All results below come from a machine-learned surrogate that estimates what the named method would give; none is a calculation or measurement. Some random noise has been added.

Estimated association energy (neutral pair from neutral constituents, energy released on pairing) for S on Ge's site next to interstitial O in diamond-cubic Ge (Fd-3m) (ML-HSE): 0.9 eV.
The table lists the ML-HSE total neutral-cluster binding energy for a complex of one vacancy and two Bi and one As on adjoining lattice sites in diamond-cubic germanium (Fd-3m) as about 5.3 eV.
ML-HSE | a vacant site bordered by one Bi in substitutional positions in Si-I with an interstitial Ta atom attached | neutral-interstitial binding energy | about 3.0 eV
In the ML-HSE description of a vacancy decorated with two As on adjacent substitutional sites in diamond cubic silicon (No. 227) with interstitial Li attached, the trapping energy (energy released when the neutral cluster binds one more neutral interstitial) is 1.75 eV.
Density functional theory with ML-HSE puts the binding energy (isolated defects minus complex) for neutral pair from neutral constituents for a Se-vacancy complex in Ge at 2.0 eV.
ML-HSE binding energy of the complex (positive if bound) for neutral defects for a complex of Mn replacing Ge and an interstitial Nb atom in zinc-blende SiGe (ordered alloy phase): 2.6 eV.
